Surrogate-model predictions

| crystal | case | functional | remark | thermodynamic +1/0 level above the valence band [eV] |
|---|---|---|---|---|
| bulk 2H-MoS2 | beryllium atom at an interstitial site beside tantalum substituting for molybdenum | ML-estimated HSE06 | shallow levels aren't counted | 1.39 |